# Surrogate-model predictions (not simulated directly)

ML-r2SCAN with HSE06 band edges predicts that a Zr$_{2}$Si/4H-SiC(000$\bar{1}$) Schottky contact (remark: this method failed a lab check) has an n-type Schottky barrier height of 1.38 eV.
ML-r2SCAN with HSE06 band edges predicts that OsO2 on CdS(0001) (remark: this method failed a lab check) has an n-type Schottky barrier height of 0.60 eV.